Calculated results with some random noise added

Crystal & Symmetry & Case & Theory & Remark & Result \\
\hline
InGaZnO4 & P2/m, #10 & Si–O complex (Si_Ga–O_i), alloy with ordered site occupancy & approximate HSE06 hybrid DFT & - & binding energy Eb (EF at the CBM, positive means attraction) 1.5 eV \\
wurtzite GaN & - & O–P complex (O_N–P_N) & approximate HSE06 hybrid DFT & - & binding energy Eb (O_N• + P_N× → (O_N–P_N)•, positive means attraction) -0.32 eV \\
bixbyite In2O3 & Ia-3 & N on O's site & approximate HSE06 hybrid DFT & - & charge-state transition level (2+/0) referenced to the VBM 1.5 eV \\
wurtzite ZnO & - & Ag–vacancy complex (Ag_Zn–Va_Zn) & approximate HSE06 hybrid DFT & - & binding energy Eb (Ag_Zn× + Va_Zn′′ → (Ag_Zn–Va_Zn)′′, positive means attraction) 0.57 eV \\
baddeleyite-type HfO2 & - & W–Zr complex (W_Hf–Zr_Hf) & approximate HSE06 hybrid DFT & - & binding energy Eb (W_Hf• + Zr_Hf× → (W_Hf–Zr_Hf)•, positive means attraction) -0.09 eV \\
rhombohedral LaAlO3 & - & Hf–Si complex (Hf_Al–Si_Al) & approximate HSE06 hybrid DFT & - & binding energy Eb (neutral defects, positive means attraction) -0.43 eV \\
baddeleyite (ZrO2) & - & Cl–N complex (Cl_O–N_O) & approximate HSE06 hybrid DFT & Cl_O–N_O(+5) may not be converged & charge-state transition level (5+/3+) referenced to the VBM 1.66 eV \\
h-BN & - & N–N complex (N_B–N_B) & approximate HSE06 hybrid DFT & the host may rearrange around N_B–N_B(-1) & charge-state transition level (0/−) referenced to the VBM 4.73 eV \\
AlN & P63mc & Au migration by the interstitial mechanism, wurtzite, charge -1 & approximate r2SCAN meta-GGA & - & migration barrier in the (0 0 1) plane 1.02 eV \\
Ti & P63/mmc & Al migration by the vacancy mechanism, hcp, on Ti's site, paired with a vacancy of Ti & approximate r2SCAN meta-GGA & - & migration barrier in the (0 0 1) plane 0.88 eV \\
CuAu-I ordered InGaAs2 & P-4m2 & Te on As's site next to a vacancy of Ga, an ordered alloy & approximate HSE06 hybrid DFT & v_Ga can rearrange into a lower defect & binding energy Eb (Te_As• + Va_Ga′′ → (Te_As–Va_Ga)′, positive means attraction) 1.31 eV \\
Al2O3 & C2/m, #12 & Cr_i migration, θ-phase, triply positive, unpaired electrons: 3 & approximate r2SCAN meta-GGA & r2SCAN's barrier changed by +0.47 eV from the smaller supercell to the larger, so it may not be converged in the cell's size; In r2SCAN a form with the displaced host atom further from the guest, or the host further rearranged, lies up to 0.2 eV below the lowest compact form & migration energy barrier along the [0 1 0] direction 1.44 eV \\
C & Fd-3m, #227 & In_i migration, diamond-cubic, singly positive & approximate r2SCAN meta-GGA & In r2SCAN a form with the displaced host atom further from the guest, or the host further rearranged, lies up to 0.6 eV below the lowest compact form; At the highest saddle the closed shell isn't the lowest electronic state; If the spin changes on the way, to 2 unpaired electrons, the barrier in r2SCAN could be as low as 4.68 eV; If the spin changes on the way, to 2 unpaired electrons, the barrier in HSE06 could be as low as 4.81 eV & 3D migration barrier 4.45 eV \\
diamond cubic Si & Fd-3m, #227 & Sb–O complex (Sb_Si–O_i) & approximate HSE06 hybrid DFT & - & binding energy Eb (Sb_Si• + O_i× → (Sb_Si–O_i)•, positive means attraction) 0.28 eV \\
HfZrO4 & Pc, #7 & Ti_i migration, ordered ferroelectric, doubly positive, unpaired electrons: 2 & approximate r2SCAN meta-GGA & r2SCAN's barrier changed by +0.37 eV from the smaller supercell to the larger, so it may not be converged in the cell's size; If the spin changes on the way, to 0 unpaired electrons, the barrier in r2SCAN could be as low as 2.49 eV; If the spin changes on the way, to 0 unpaired electrons, the barrier in HSE06 could be as low as 2.69 eV & migration energy barrier along the [1 0 0] direction 2.41 eV \\
2H-MoS2 & - & P–vacancy complex (P_S–Va_Mo) & approximate HSE06 hybrid DFT & P_S–v_Mo(0) can rearrange into a lower defect; P_S–v_Mo can rearrange into a lower defect & binding energy Eb (EF at the VBM, positive means attraction) 2.01 eV \\
beta-Ga2O3 & - & Cl–Fe complex (Cl_O–Fe_Ga) & approximate HSE06 hybrid DFT & - & charge-state transition level (+/0) referenced to the VBM 3.29 eV \\
wurtzite BeO & - & B–F complex (B_Be–F_O) & approximate HSE06 hybrid DFT & B_Be–F_O(-3) can rearrange into a lower defect; B_Be–F_O can rearrange into a lower defect & charge-state transition level (2−/3−) referenced to the VBM 8.02 eV \\
cubic Sc2O3 & Ia-3, #206 & Zr–H complex (Zr_Sc–H_i) & approximate HSE06 hybrid DFT & - & binding energy Eb (Zr_Sc• + H_i• → (Zr_Sc–H_i)••, positive means attraction) -0.64 eV \\
SiC & P63mc, #186 & Pt_i migration, 4H, doubly positive & approximate r2SCAN meta-GGA & - & migration barrier in the (0 0 1) plane 1.3 eV \\
alpha-quartz SiO2 & - & Zr–vacancy complex (Zr_Si–Va_O) & approximate HSE06 hybrid DFT & - & binding energy Eb (EF at midgap, positive means attraction) -0.1 eV \\
α-quartz GeO2 & P3121 & N on O's site next to a vacancy of O & approximate HSE06 hybrid DFT & N_O–v_O(0) has rearranged away from the named sites; N_O–v_O(-1) has rearranged away from the named sites & charge-state transition level (0/−) referenced to the VBM 3.84 eV \\
3C-GaP & - & Mg–Mg complex (Mg_Ga–Mg_Ga) & approximate HSE06 hybrid DFT & - & binding energy Eb (Mg_Ga′ + Mg_Ga′ → (Mg_Ga–Mg_Ga)′′, positive means attraction) -0.29 eV \\
Y2O3 & Ia-3 & Zn migration by the vacancy mechanism, bixbyite, on Y's site, paired with a vacancy of Y, charge -4 & approximate HSE06 hybrid DFT & The guest and the vacancy have formal charges of one sign, so they may repel, and be kept together only by the definition & 3D migration barrier 2.51 eV \\
TiO2 & I41/amd & S migration by the vacancy mechanism, anatase, on O's site, paired with a vacancy of O, charge +2 & approximate r2SCAN meta-GGA & - & 3D migration barrier 1.61 eV \\
zinc-blende SiGe & F-43m & B on Si's site next to B on Si's site, an ordered alloy & approximate HSE06 hybrid DFT & B_Si–B_Si(-2) can rearrange into a lower defect; B_Si(-1) can rearrange into a lower defect & binding energy Eb (EF at the CBM, positive means attraction) -0.76 eV \\
2H-WSe2 & P63/mmc, #194 & N–Nb complex (N_Se–Nb_W) & approximate HSE06 hybrid DFT & - & binding energy Eb (N_Se× + Nb_W′ → (N_Se–Nb_W)′, positive means attraction) 0.11 eV \\
sphalerite-type CdTe & - & In–vacancy complex (In_Cd–Va_Te) & approximate HSE06 hybrid DFT & - & binding energy Eb (In_Cd• + Va_Te× + 2 e⁻ → (In_Cd–Va_Te)′, positive means attraction) 0.73 eV \\
sinoite (Si2N2O) & - & C–N complex (C_N–N_O) & approximate HSE06 hybrid DFT & - & binding energy Eb (neutral defects, positive means attraction) 0.33 eV \\
rutile SnO2 & P42/mnm, #136 & F–vacancy complex (F_O–Va_Sn) & approximate HSE06 hybrid DFT & the host may rearrange around F_O–v_Sn(+1); F_O–v_Sn can rearrange into a lower defect; v_Sn(0) can rearrange into a lower defect; the host may rearrange around v_Sn(0); v_Sn can rearrange into a lower defect & binding energy Eb (F_O• + Va_Sn× → (F_O–Va_Sn)•, positive means attraction) 1.71 eV \\
β-Si3N4 & P63/m & C on Si's site next to a vacancy of Si & approximate HSE06 hybrid DFT & the host may rearrange around C_Si–v_Si(-2); C_Si–v_Si(-4) may not be converged; C_Si–v_Si can rearrange into a lower defect & charge-state transition level (2−/4−) referenced to the VBM 3.15 eV \\
zincblende ZnSe & - & selenium–zinc divacancy (Va_Se–Va_Zn) & approximate HSE06 hybrid DFT & - & binding energy Eb (EF at midgap, positive means attraction) 1.95 eV \\